{"formula": "SrPd4Cu", "sg": "I4/mmm", "case": "(301) surface", "xc": "ML-DFT (r2SCAN)", "work function [eV]": 3.94}
{"formula": "KTaO3/Sr0.5Pb0.5ZrO3 on LaAl0.25Sc0.75O3(001)", "xc": "an ML model of a dielectric-dependent hybrid + spin-orbit coupling", "remark": "this method failed a lab check", "electron barrier from the first layer into the second [eV]": 1.42}
{"formula": "Cu(001) on N-ended Ti3AlN(111) (antiperovskite structure)", "xc": "ML-r2SCAN+rVV10", "remark": "this method failed a lab check", "work of separation [J/m²]": 3.15}
{"formula": "a-HfO₂ with a Ti₃Tc metal gate, with 7 interfacial O atoms per nm²", "xc": "ML-DFT (r2SCAN)", "remark": "a learned potential made the glass; this method failed a lab check", "effective work function [eV]": 3.64}
{"formula": "single-layer ZrS₂/PtTe interface", "xc": "ML-r2SCAN+rVV10", "unrelaxed work of separation [J/m²]": 0.29}
{"formula": "single-layer PdS₂/Mg(101̄0) interface", "xc": "ML-r2SCAN+rVV10 with HSE06 band edges", "remark": "this method failed a lab check", "electron barrier [eV]": 0.62}
{"formula": "tin hypothiodiphosphate", "sg": "P2₁/c", "case": "(1 0 2̄) slab", "xc": "ML-DFT (r2SCAN)", "ionization potential [eV]": 6.01}
{"formula": "NaGa2RuO6", "sg": "C2221", "xc": "ML-hybrid DFT (HSE06)", "estimated band gap [eV]": 2.48}
{"formula": "amorphous SiO₂/HfO₂ stack with an oxide layer whose cations are 75% rubidium and 25% lutetium", "xc": "ML-DFT (r2SCAN)", "remark": "a learned potential made the glass; this method failed a lab check; the HfO2 is largely crystalline", "threshold shift [V]": -1.687}
{"formula": "CoC₆H₂O₄N₂·4H₂O", "sg": "P1̄", "xc": "ML-r2SCAN+rVV10", "mean electron effective mass [electron masses]": 4.2}
{"formula": "Ca₂F₂₂Sn₃Sr₃Zn₃", "sg": "P1̄", "case": "Zn–Sr exchange defect, charge: 0", "xc": "ML-DFT (r2SCAN)", "energy to exchange two nearby atoms [eV]": 1.22}
{"formula": "La–Sn–Zr–O glass (26 at.% La, 8.3 at.% Sn, 3.4 at.% Zr and 62.3 at.% O)", "xc": "ML-DFT (r2SCAN)", "remark": "a learned potential made the glass", "static dielectric constant": 23.0}
{"formula": "amorphous Ta₂₂.₅Si₄.₄Nb₂.₃O₇₀.₈", "xc": "ML-r2SCAN with HSE06's shift", "remark": "a learned potential made the glass; this method failed a lab check", "estimated Tauc gap [eV]": 4.63}
{"formula": "GeSe₂Zn", "sg": "R3m", "case": "(112̄0) slab", "xc": "ML-r2SCAN+rVV10", "ionization potential [eV]": 5.34}
{"formula": "Lu2ZrO5", "sg": "Cmcm", "case": "Br on O's site", "xc": "ML-r2SCAN with HSE06 band edges", "remark": "further charges may be stable", "transition level above valence band (+1/0) [eV]": 4.62}
{"formula": "Al₁₄Cr₂Hf₂IrMn", "sg": "Fm3̄m", "xc": "ML-DFT (r2SCAN)", "shear modulus [GPa]": 84}
{"formula": "C₇O₁₆Si", "sg": "Immm", "xc": "ML-hybrid DFT (HSE06)", "estimated band gap [eV]": 6.63}
{"formula": "R-3 NaBiO3(0001) on C2/c BiVO4(010)", "xc": "ML-r2SCAN+rVV10", "remark": "this method failed a lab check", "work of separation [J/m²]": 0.41}
{"formula": "Ba₄CeMg", "sg": "F4̄3m", "xc": "ML-DFT (r2SCAN)", "bulk modulus [GPa]": 12.4}
{"formula": "BaCu₂S₃Sr", "sg": "Pmc2₁", "case": "neutral S monovacancy (VS), S-rich regime", "xc": "ML-DFT (r2SCAN)", "formation energy [eV]": 3.67}
{"formula": "AgIn₃LaRh", "sg": "P2/m", "xc": "ML-DFT (r2SCAN)", "formation energy [eV per atom]": -0.52}
{"formula": "amorphous silver-aluminum-selenium (24 at.% Ag, 8 at.% Al and 68 at.% Se)", "xc": "ML-r2SCAN+rVV10", "remark": "a learned potential made the glass", "density [g/cm³]": 5.57}
{"formula": "EuGa₂Mg", "sg": "Cmcm", "xc": "ML-DFT (r2SCAN)", "plasma frequency [eV]": 3.27}
{"formula": "Ca₆Co₃O₁₂Ru", "sg": "R32", "xc": "ML-r2SCAN+U", "estimated band gap [eV]": 0.55}
{"formula": "beryllia", "sg": "P6₂22", "case": "T = 300 K", "xc": "ML-DFT (r2SCAN)", "isotopically pure lattice thermal conductivity [W/(m K)]": 97}
{"formula": "Na4TlMgCl8", "sg": "Cmmm", "xc": "ML-r2SCAN+U", "formation energy [eV per atom]": -1.83}
{"formula": "β-Al0.75Ga1.25O3/β-AlIn0.5Ga0.5O3 on β-Al0.5Ga1.5O3(−201)", "xc": "an ML model of a dielectric-dependent hybrid + spin-orbit coupling", "remark": "this method failed a lab check", "hole barrier from the first layer into the second [eV]": -0.40}
{"formula": "rock-salt TmN(100)/cubic BaSnO₃(100)", "xc": "ML-r2SCAN+rVV10 with HSE06 band edges", "remark": "4f levels left out", "valence offset (film less substrate) [eV]": 2.33}
{"formula": "tetragonal Fe₂B(101)/tetragonal K₂HgO₂(101) Schottky contact, coincidence cell 3", "xc": "ML-r2SCAN+rVV10 with HSE06 band edges", "remark": "this method failed a lab check", "electron barrier [eV]": 0.73}
{"formula": "Si/In₀.₈₁₂₅Ga₀.₁₈₇₅As₀.₇₅P₀.₂₅ interface on Ge(110)", "xc": "ML-HSE06 + spin-orbit coupling", "remark": "this method failed a lab check", "hole barrier from the first layer into the second [eV]": -0.30}
{"formula": "Li₃N₄Rb₂", "sg": "P3m1", "case": "(112̄0) slab", "xc": "ML-DFT (r2SCAN)", "surface energy [J/m²]": 0.32}
{"formula": "LaGaMg2", "sg": "Cmcm", "case": "Mg and Ga on each other's sites, charge: 0", "xc": "ML-DFT (r2SCAN)", "energy to exchange two nearby atoms [eV]": 0.81}